Estimates, from a fitted model

Columns: ML-estimated elastic constant C11 [GPa]; ML-estimated bulk modulus [GPa]
Li0.97Au0.03 (Fm-3m), 15.2 14
Pt<sub>0.93</sub>Mn<sub>0.07</sub>, 328 270
trifluoroarsine, 16.2 9
WN0.02O1.98, 408 270
Mg<sub>0.96</sub>Mn<sub>0.04</sub>O<sub>2</sub>H<sub>2</sub>, 156 41
CaAu<sub>2</sub>S<sub>4</sub>, 62 45
SnC (P63mc), 284 140
KGd<sub>2</sub>TmO<sub>5</sub>, 180 110
EuPd, 84 57
CeY<sub>2</sub>AgOs<sub>4</sub>, 209 150
V<sub>0.61</sub>Cr<sub>0.39</sub>, 323 190